Predictions of a model fitted to DFT (not calculations):

[ML-r2SCAN+rVV10 on a learned potential's paths] cubic GaP [F-43m], diffusion of interstitial P, path: the easiest: migration barrier = 0.77 eV
[ML-HSE06 on a learned potential's paths] ZnCdO2 [P63/mmc], Zn migration by the vacancy mechanism, charge: 1, path: the easiest: migration barrier = 1.14 eV